P63/mmc Ru(10-11) on Fm-3m CaF2(110) by ML-r²SCAN+rVV10 with HSE06 band edges (remark: this method failed a lab check) → n-type Schottky barrier height 3.76 eV
Cd(0001) on Bi2O3(010) (bismite structure) by ML-r²SCAN+rVV10 with HSE06 band edges → n-type Schottky barrier height 1.03 eV
P3121 Te(10-10) on Immm Sr2PdO3(001) by ML-r²SCAN+rVV10 with HSE06 band edges → valence band lineup (Te measured from Sr₂PdO₃) 0.65 eV
a-W0.67Si0.33Ox by ML-r²SCAN+rVV10 (remark: a learned potential made the glass) → formation energy -2.40 eV atom⁻¹
SrZrO3/PbTi0.5Ge0.5O3 on BScO3(001) by an ML model of a dielectric-dependent hybrid+SOC (remark: this method failed a lab check) → valence band lineup (SrZrO₃ measured from PbTi₀.₅Ge₀.₅O₃) -1.39 eV
R-3m Bi(0001) on I-42d AgInS2(103) by ML-r²SCAN+rVV10 with HSE06 band edges (remark: this method failed a lab check) → n-type Schottky barrier height 0.30 eV
YMgGaSe₃S (space group P1), at 300 kelvin by ML-DFT-r2SCAN → κ_lat without phonon-isotope scattering 2.24 W/(m K)
BiGaO₃ (space group C2/c), Ga-site vacancy by ML-DFT-r2SCAN (remark: further charges may be stable) → ε(+/0) − E_v 0.93 eV
Au₂Be (space group I4/mmm) by ML-optB86b-vdW → predicted band gap 0.00 eV
Ca3SnSe4 (space group Cmmm) by ML-r²SCAN+rVV10 → G 34.2 GPa
ScNi₅/AlN(0001) interface by ML-DFT-r2SCAN → specific interfacial energy 1.68 J/m²
CaPt7Bi2P2 (space group I4/mmm) by ML-DFT-r2SCAN → predicted band gap 0.00 eV
AuMg₃XeO₈ (space group R-3m) by ML-r²SCAN+U → predicted band gap 0.08 eV
Fm-3m Pt(100) on Fm-3m AgCl(100) by ML-r²SCAN+rVV10 (remark: this method failed a lab check) → W_sep 1.44 J/m²
GaAg₉Ti₂(321) surface (space group I4₁/amd) by ML-DFT-r2SCAN → surface formation energy 1.17 J/m²
barium metagermanate (space group R-3), Ge self-interstitial, at the allowed chemical potentials that minimize its formation energy by ML-r²SCAN with HSE06 band edges (remark: further charges may be stable) → formation energy ΔE_f with the Fermi level at the center of the bandgap 2.45 eV
P-6m2 WC(10-10) on Pn-3m Ag2O(110) by ML-r²SCAN+rVV10 with HSE06 band edges (remark: this method failed a lab check) → n-type Schottky barrier height 0.40 eV
Na2GdAlP8O24 (space group Pmmn) by ML-DD-r²SCANH with spin-orbit coupling → predicted band gap 9.84 eV
Ba₂NbSbO₇ (space group Fd-3m) by ML-DFT-r2SCAN → static k value 35.0
melt-quenched amorphous HfMgOxNy (Hf:Mg = 80:20, O:N = 84:16) by ML-r²SCAN with HSE06's shift (remark: a learned potential made the glass; this method failed a lab check) → predicted band gap energy by the Tauc method 4.17 eV
Au(001) on top of rhombohedral trifluoride-structured AlF₃(10−10) by ML-r²SCAN+rVV10 with HSE06 band edges → n-type Schottky barrier height 2.76 eV
amorphous Si56Al32Y12 oxide by ML-DFT-r2SCAN (remark: a learned potential made the glass) → predicted bandgap energy with band tails included 4.64 eV
C₁₀H₇BF₂N₂O₂ (space group P-1), vacancy-mediated F self-diffusion, ion charge: -1, path: the easiest by ML-HSE06 on a learned potential's paths → migration barrier 1.16 eV
a-Hf₇₁Zr₂₉ by ML-r²SCAN+rVV10 (remark: a learned potential made the glass) → density (d) 11.47 g/cm3